It is known that Se<sub>0.91</sub>Te<sub>0.09</sub> has an ML-estimated ionisation energy of 5.78 eV.

The ML-estimated ionization energy of Fe<sub>9</sub>Ag<sub>9</sub>O<sub>16</sub> (No. 111) is of order 5.8 electronvolts.